Surrogate-model predictions

Formula; Theory; Remark; Result
hexagonal Cd (10-10) grown on hexagonal Re (10-10); surrogate r2SCAN+rVV10; -; work of interfacial separation 2.78 J/m2
P63/m Nb3Se4(10-10) on P63mc CdS(11-20); surrogate r2SCAN+rVV10; this method failed a lab check: work of separation; work of interfacial separation 0.81 J/m2
hexagonal Cd (10-11) grown on tetragonal NbPd3 (001); surrogate r2SCAN+rVV10; -; work of interfacial separation 2.87 J/m2
cubic Pd3Sn (110) grown on monoclinic Pt5Se4 (001); surrogate r2SCAN+rVV10; -; work of interfacial separation 1.9 J/m2
cubic Si (110) grown on orthorhombic ThSe2 (100); surrogate r2SCAN+rVV10; -; work of interfacial separation 1.06 J/m2
MAX-phase Ti2GaN (0001) grown on cubic LaB6 (111); surrogate r2SCAN+rVV10; -; work of interfacial separation 4.14 J/m2
rock-salt LiI (100) grown on rhombohedral KSmS2 (10-14); surrogate r2SCAN+rVV10; -; work of interfacial separation 0.57 J/m2
cubic Ir3Ge7 (110) grown on tetragonal V8N (100); surrogate r2SCAN+rVV10; -; work of interfacial separation 4.31 J/m2
rutile RuO2 (101) grown on hexagonal PbI2 (0001); surrogate r2SCAN+rVV10; this method failed a lab check: work of separation; work of interfacial separation 0.27 J/m2
cubic TiRu (111) grown on rhombohedral KDyS2 (10-11); surrogate r2SCAN+rVV10; this method failed a lab check: work of separation; work of interfacial separation 1.56 J/m2
R-3m RbYS2(11-20) on I4/mmm Ca4As2O(101); surrogate r2SCAN+rVV10; -; work of interfacial separation 0.79 J/m2
tetragonal Ca4Sb2O (001) grown on orthorhombic Ag2GeO3 (001); surrogate r2SCAN+rVV10; -; work of interfacial separation 1.51 J/m2
hexagonal Ti2InN (0001) grown on orthorhombic SiS2 (100); surrogate r2SCAN+rVV10; this method failed a lab check: work of separation; work of interfacial separation 2.38 J/m2
Pna21 ZnGeN2(100) on Pnma Ca2SiO4(110); surrogate r2SCAN+rVV10; -; work of interfacial separation 1.09 J/m2
tetragonal CuGaS2 (110) grown on orthorhombic Gd3NbO7 (100); surrogate r2SCAN+rVV10; -; work of interfacial separation 1.41 J/m2
P21/c LaVO4(010) on I-42d CdGeAs2(110); surrogate r2SCAN+rVV10; -; work of interfacial separation 0.72 J/m2
tetragonal MnIr (110) grown on rhombohedral CaCN2 (01-12); surrogate r2SCAN+rVV10; this method failed a lab check: work of separation; work of interfacial separation 1.06 J/m2
cubic TiW (100) [bcc (100)] grown on rhombohedral NaYS2 (10-14); surrogate r2SCAN+rVV10; this method failed a lab check: work of separation; work of interfacial separation 1.17 J/m2
rhombohedral HgIn (11-20) grown on cubic ScPtSb (110); surrogate r2SCAN+rVV10; this method failed a lab check: work of separation; work of interfacial separation 1.51 J/m2
Pm-3m Ba3SnO(100) on Cmc21 Gd3GaO6(110); surrogate r2SCAN+rVV10; this method failed a lab check: work of separation; work of interfacial separation 1.28 J/m2
orthorhombic AlInN2 (010) [wurtzite (10-10)] grown on cubic C (110); surrogate r2SCAN+rVV10; -; work of interfacial separation 2.7 J/m2
P4/nmm BaHfN2(001) on F-43m GaSb(100); surrogate r2SCAN+rVV10; -; work of interfacial separation 1.35 J/m2
β-Mo2N (001) grown on tetragonal TiSb2 (110); surrogate r2SCAN+rVV10; -; work of interfacial separation 2.33 J/m2
Im-3m Fe(100) on P6/mmm NdGa2(10-11); surrogate r2SCAN+rVV10; -; work of interfacial separation 3.12 J/m2
Fm-3m VN(100) on C2/m Ni3Sn4(001); surrogate r2SCAN+rVV10; -; work of interfacial separation 1.46 J/m2
Im-3m V(100) on I4/mcm Zr2Ni(211); surrogate r2SCAN+rVV10; -; work of interfacial separation 4.18 J/m2
Be(0001) on OsO2(110) (rutile structure); surrogate r2SCAN+rVV10; this method has passed no lab check, and failed one on pairs that react; work of separation (WoS) 3.16 J/m2
kagome CoSn (10-10) grown on orthorhombic MgB4 (001); surrogate r2SCAN+rVV10; this method failed a lab check: work of separation; work of interfacial separation 3.23 J/m2
cubic TbHg (111) grown on rhombohedral As (0001); surrogate r2SCAN+rVV10; -; work of interfacial separation 1.99 J/m2
Pa-3 MgTe2(100) on R-3c AlF3(01-12); surrogate r2SCAN+rVV10; -; work of interfacial separation 0.93 J/m2
Fm-3m Xe(100) on P42/mnm FeGa3(001); surrogate r2SCAN+rVV10; -; work of interfacial separation 0.25 J/m2
A15 Nb3Au (110) grown on cubic MgPd (110); surrogate r2SCAN+rVV10; -; work of interfacial separation 2.99 J/m2